{"compound": "Ga4SnTe9", "space_group": "P4", "method": "ML-r2SCAN+rVV10", "predicted bandgap [eV]": 0.99}
{"compound": "Zr3GaC4", "space_group": "Pm-3m", "method": "ML-DFT-PBEsol", "electrical resistivity at 300 K [micro-ohm cm]": 23.0}
{"compound": "non-crystalline Si28.3Ba7.5O64.2", "method": "ML-r2SCAN+rVV10", "remark": "a learned potential made the glass", "Young's modulus of elasticity [GPa]": 56}
{"compound": "LiRaH3", "space_group": "Pm-3m", "method": "ML-DFT-HSE06", "predicted bandgap [eV]": 3.23}
{"compound": "amorphous iron-chromium-boron-phosphorus (81 at.% Fe, 7 at.% Cr, 10 at.% B and 2 at.% P)", "method": "ML-DFT-r2SCAN", "remark": "a learned potential made the glass", "formation energy per atom (E_form) [eV atom⁻¹]": 0.11}
{"compound": "TmScOs", "space_group": "Pnma", "method": "ML-DFT-r2SCAN", "shear modulus [GPa]": 37.8}
{"compound": "NaK2Ce3H3F18", "space_group": "P21/m", "method": "ML-GW (G₀W₀@r2SCAN)", "predicted bandgap [eV]": 6.62}
{"compound": "cobalt monosilicide (110) covered by chromium aluminum carbide (10-10)", "method": "ML-r2SCAN+rVV10", "remark": "this method failed a lab check", "work of separation per unit area [J m⁻²]": 2.44}
{"compound": "BeGa2GeAs4", "space_group": "P-1", "method": "ML-r2SCAN+rVV10", "hole effective mass [mₑ]": 0.34}
{"compound": "Pm-3m LaMg(110) on P-4m2 Ga2AsP(112) [zincblende (110)], fit 4", "method": "ML-r2SCAN+rVV10 with HSE06 band edges", "remark": "this method failed a lab check", "n-type Schottky barrier height [eV]": 0.84}
{"compound": "Ca6NbO8", "space_group": "Fm-3m", "system": "neutral V_O defect, O-rich growth conditions", "method": "ML-DFT-r2SCAN", "E_f [eV]": 6.60}
{"compound": "Bi4Sc2S9", "space_group": "P-3c1", "system": "(0001) surface", "method": "ML-r2SCAN+rVV10", "surface energy σ [J m⁻²]": 0.40}
{"compound": "Na8Al6Si6O24S", "space_group": "P23", "method": "ML-DFT-HSE06", "predicted bandgap [eV]": 5.06}
{"compound": "FeTi11O24", "space_group": "Immm", "method": "ML-r2SCAN+U", "shear modulus [GPa]": 109}
{"compound": "TiMn2 Laves phase (10-11) surface", "method": "ML-DFT-r2SCAN", "work function [eV]": 3.73}
{"compound": "Mg6ZrSn2Ge3N12", "space_group": "P-1", "method": "ML-HSE06 with spin-orbit coupling where it matters, over all directions", "average electron effective mass [mₑ]": 0.29}